Rough figures, taken from calculations and perturbed at random

| compound | symmetry | system | theory | remark | result |
|---|---|---|---|---|---|
| wurtzite GaN | P63mc | Sc_Ga substitutional defect and the Ga vacancy side by side | approximate HSE06 | Sc_Ga–v_Ga can rearrange into a lower defect | thermodynamic charge transition level (-1/-2) from the valence band 1.63 eV |
| rutile GeO2 | - | first-neighbour pair formed by a single N atom replacing O and an extra H atom between lattice sites | approximate HSE06 | - | position of the +1/0 level above the VBM -0.05 eV |
| 4H-SiC | - | boron in place of one silicon atom | approximate HSE06 | - | 0/-1 level relative to the VBM 0.45 eV |
| monoclinic ZrO2 | P21/c | Ge atom occupying a Zr site next to a missing Zr atom | approximate HSE06 | the host may rearrange around Ge_Zr–v_Zr(-2); Ge_Zr–v_Zr(-4) may not be converged | -2/-4 level, VBM-referenced 2.21 eV |
| diamond cubic Si | Fd-3m | Se_Si-Te_Si complex | approximate HSE06 | - | +2/+1 level, VBM-referenced 1.24 eV |
| c-In2O3 | - | Zn on In's site next to a vacancy of In | approximate HSE06 | Zn_In–v_In(-4) may not be converged | -1/-4 ionization level above the VBM 2.03 eV |
| ZrSiO4 | I41/amd | F_O-La_Zr pair | approximate HSE06 | F_O–La_Zr(-2) has rearranged away from the named sites; the host may rearrange around F_O–La_Zr(-2) | 0/-2 charge-state transition energy above the VBM 5.96 eV |
| polar orthorhombic HfO2 | - | Y_Hf-V_O complex | approximate HSE06 | - | energy of the 0/-1 transition above the valence band top 4.21 eV |
| SiGe, ordered as zinc blende (the real alloy is random) | - | vacancy of Si next to interstitial F | approximate HSE06 | v_Si–F_i(-1) can rearrange into a lower defect; v_Si–F_i(-2) can rearrange into a lower defect | thermodynamic -1/-2 level above the valence band 0.35 eV |
| β-Si3N4 | P63/m | vacancy on the Si sublattice in the first coordination shell of a vacant N site | approximate HSE06 | - | 0/-1 charge-state transition energy above the VBM 1.23 eV |
| zinc-blende ZnS | - | Cl_S substitution | approximate HSE06 | the host may rearrange around Cl_S(-1); at or just beyond a band edge in HSE06 | +1/-1 ionization level above the VBM 3.68 eV |
| diamond | - | single Sn atom replacing C in the first coordination shell of the N-on-C substitution | approximate HSE06 | - | energy of the +1/0 transition above the valence band top 3.65 eV |
| wurtzite ZnO | - | Al-on-Zn substitution and the Ag-on-Zn substitution side by side | approximate HSE06 | - | thermodynamic +1/0 level above the valence band 0.92 eV |
| alpha-Ge | - | P on Ge's site next to P on Ge's site | approximate HSE06 | - | position of the +1/0 level above the VBM 0.25 eV |
| crystalline InGaZnO4, with Ga and Zn ordered in rows | - | lithium at a zinc site next to substitutional lithium on the zinc sublattice | approximate HSE06 | the host may rearrange around Li_Zn–Li_Zn(0) | 0/-1 thermodynamic level (from VBM) 0.62 eV |
| HfZrO4 | Pc | Al substituting for Zr paired with a V_O vacancy, an ordered alloy | approximate HSE06 | - | 0/-1 ionization level above the VBM 4.01 eV |
| α-quartz SiO2 | P3221 | complex of carbon replacing a silicon atom and substitutional nitrogen on the oxygen sublattice | approximate HSE06 | C_Si–N_O(+2) has rearranged away from the named sites; the host may rearrange around C_Si–N_O(+1) | transition level above valence band (+2/+1) 1.1 eV |
| θ-Al2O3 | - | gallium at an aluminum site | approximate HSE06 | at or just beyond a band edge in HSE06 | 0/-1 level, VBM-referenced 7.03 eV |
| bixbyite Y2O3 | - | one N atom in place of a host O atom immediately neighbouring substitutional Hf on the Y site | approximate HSE06 | - | transition level for +3/+1 relative to the VBM 1.54 eV |
| hexagonal BN | - | extra H atom between lattice sites and O substituting for N on neighbouring sites | approximate HSE06 | - | E(+1/0) − E_VBM 0.49 eV |
| rhombohedral LaAlO3 | - | Sr on La's site next to Sr on La's site | approximate HSE06 | the host may rearrange around Sr_La–Sr_La(+1) | +1/0 thermodynamic level (from VBM) 0.47 eV |
| wurtzite BeO | - | complex of the Be vacancy and an O vacancy | approximate HSE06 | - | ε(-1/-2) − E_V 5.57 eV |
| rutile SnO2 | - | N on O's site next to interstitial H | approximate HSE06 | N_O–H_i(+5) may not be converged; the host may rearrange around N_O–H_i(+5) | transition level above valence band (+5/+2) 1.02 eV |
| cubic Sc2O3 | Ia-3 | N on O's site next to Zr on Sc's site | approximate HSE06 | - | +2/+1 ionization level above the VBM 1.67 eV |